Machine-learning estimates for materials that may not exist (not first-principles results)

Q: What does ML-DFT (r2SCAN) give for tetragonal La₂Na₂O₂SSe (P4mm, tetragonal)?
A: The thin-film piezo coefficient e31f (max.) is 0.269 C/m2.